Estimated by a model fitted to DFT

| Crystal | Theory | Remark | Work of separation [J/m²] |
|---|---|---|---|
| FeNi(100)/MoO3(100) interface | surrogate r2SCAN+rVV10 | this method failed a lab check: work of separation | 2.2 |
| Bi2TeO6(110)/AgInS2(110) interface | surrogate r2SCAN+rVV10 | - | 1 |
| Pt(111)/RbSmO2(0001) interface | surrogate r2SCAN+rVV10 | this method failed a lab check: work of separation | 0.7 |
| hexagonal CdS(10-10)/Ba2NF(0001) interface | surrogate r2SCAN+rVV10 | - | 0.9 |
| SrPd2(111)/Ti(10-11) interface | surrogate r2SCAN+rVV10 | - | 2.5 |
| MgAl2Se4(0001)/SrTe(100) interface | surrogate r2SCAN+rVV10 | - | 0.2 |
| NiB(010)/NaO(10-10) interface | surrogate r2SCAN+rVV10 | this method failed a lab check: work of separation | 1.3 |
| Pnma PdSi(011) on Fm-3m YSe(100) | surrogate r2SCAN+rVV10 | - | 1.8 |
| ZnWO4(110)/Ac2O3(0001) interface | surrogate r2SCAN+rVV10 | - | 1.9 |
| Pm-3m TiRe(110) on P4/mmm SrNb4O6(001) | surrogate r2SCAN+rVV10 | - | 2 |
| Zr5Si3(10-10)/Cr5B3(101) interface | surrogate r2SCAN+rVV10 | - | 4.6 |
| Mo3Ge(111)/β-W(111) interface | surrogate r2SCAN+rVV10 | - | 6.1 |